Rough figures, taken from calculations and perturbed at random

approximate HSE06 gives the H interstitial adjacent to F occupying one O site in HfO2 in Pca21 a +2/0 ionization level above the VBM of 3.93 eV.